Surrogate-model predictions

We ran surrogate r2SCAN+rVV10 on P6/mmm ScB2(11-20) on I41/a HfGeO4(103) (remark: this method failed a lab check: work of separation) and found that its work of separation is 2.81 J/m².

When Fm-3m ZrB12(111) on P-3m1 HfTe2(0001) is calculated with surrogate r2SCAN+rVV10, the work of separation is 0.47 J/m².

When Fm-3m InTe(100) on P63/mmc Ti(0001) is calculated with surrogate r2SCAN+rVV10, the work of separation is 2.26 J/m².

We ran surrogate r2SCAN+rVV10 on Ta2C(01-11)/InS(010) (remark: this method failed a lab check: work of separation) and found that its work of separation is 2.71 J/m².

When V2GaC(0001)/Ta2B(101) is calculated with surrogate r2SCAN+rVV10, the work of separation is 4.89 J/m².

We ran surrogate r2SCAN+rVV10 on Fm-3m YSe(100) on Fm-3m NaI(100) (remark: this method failed a lab check: work of separation) and found that its work of separation is 0.28 J/m².

We ran surrogate r2SCAN+rVV10 on F-43m ZnTe(110) on P42/mnm MgF2(110) and found that its work of separation is 0.22 J/m².

We ran surrogate r2SCAN+rVV10 on NiSi2(110)/YB2(10-11) and found that its work of separation is 2.52 J/m².

We ran surrogate r2SCAN+rVV10 on Fm-3m Ag(110) on Pmc21 InGaN2(100) [wurtzite (11-20)] (remark: this method failed a lab check: work of separation) and found that its work of separation is 1.44 J/m².

When ZrB2(0001)/Sb(0001) is calculated with surrogate r2SCAN+rVV10, the work of separation is 2 J/m².

When Pm-3m MgPd(110) on Cmc21 Zn2PN3(100) is calculated with surrogate r2SCAN+rVV10 (remark: this method failed a lab check: work of separation), the work of separation is 1.49 J/m².

We ran surrogate r2SCAN+rVV10 on Nb3B4(001)/Ni3N(10-11) and found that its work of separation is 5.11 J/m².

When HfIr3(100)/ThNi2(10-11) is calculated with surrogate r2SCAN+rVV10, the work of separation is 4.77 J/m².

When MgAg(110)/Na2O(110) is calculated with surrogate r2SCAN+rVV10 (remark: this method failed a lab check: work of separation), the work of separation is 1.22 J/m².

When a film of V(110) on LiGaO2(100) is calculated with surrogate r2SCAN+rVV10 (remark: this method failed a lab check: a work of adhesion's change between two substrates), the work of separation is 2.8 J/m².

When Fm-3m LiBr(100) on Fm-3m LiI(100) is calculated with surrogate r2SCAN+rVV10, the work of separation is 0.19 J/m².

When AuSn(0001)/PtSb(10-10) is calculated with surrogate r2SCAN+rVV10, the work of separation is 1.5 J/m².

We ran surrogate r2SCAN+rVV10 on Cu2SiS3(010)/t-HfO2(100) and found that its work of separation is 1.64 J/m².

When BaSe3(100)/hexagonal CdSe(10-10) is calculated with surrogate r2SCAN+rVV10, the work of separation is 0.74 J/m².

We ran surrogate r2SCAN+rVV10 on Mo2C(101)/trigonal Pr2O3(01-11) (remark: this method failed a lab check: work of separation) and found that its work of separation is 2.09 J/m².

When TiSb2(110)/PaAs(100) is calculated with surrogate r2SCAN+rVV10, the work of separation is 1.4 J/m².

When I4/mcm V5Si3(101) on F-43m NiMnSb(110) is calculated with surrogate r2SCAN+rVV10, the work of separation is 3.14 J/m².

When Ag2F(10-10)/Rb2P3(001) is calculated with surrogate r2SCAN+rVV10 (remark: this method failed a lab check: work of separation), the work of separation is 0.61 J/m².

We ran surrogate r2SCAN+rVV10 on KAgO(101)/BiNbO4(010) and found that its work of separation is 0.78 J/m².

When Ir(111)/LiZnN(100) is calculated with surrogate r2SCAN+rVV10 (remark: this method failed a lab check: work of separation), the work of separation is 2.18 J/m².

We ran surrogate r2SCAN+rVV10 on Nb3Te4(10-10)/Ta6S(100) and found that its work of separation is 1.91 J/m².

We ran surrogate r2SCAN+rVV10 on CuAl2(101)/Au(111) and found that its work of separation is 2.6 J/m².

We ran surrogate r2SCAN+rVV10 on NiSb(0001)/Co2FeAl(100) and found that its work of separation is 3.33 J/m².

We ran surrogate r2SCAN+rVV10 on Ru2Si(100)/Ir4Si5(001) and found that its work of separation is 4.92 J/m².

We ran surrogate r2SCAN+rVV10 on Ru(0001)/Te2O5(001) (remark: this method failed a lab check: work of separation) and found that its work of separation is 1.49 J/m².

When DyH2(111)/Bi2O2Se(112) is calculated with surrogate r2SCAN+rVV10 (remark: this method failed a lab check: work of separation), the work of separation is 1.61 J/m².

When WB(001)/K3AuO(110) is calculated with surrogate r2SCAN+rVV10 (remark: this method failed a lab check: work of separation), the work of separation is 0.64 J/m².